Properties of V2Sb4O11
ML-estimated electronic permittivity: 4.02